Estimated by a model fitted to DFT

Cu3VS4(100) deposited on CaMoO4(001) / ML-estimated r2SCAN+rVV10 / work of separation W_sep: 0.79 J m-2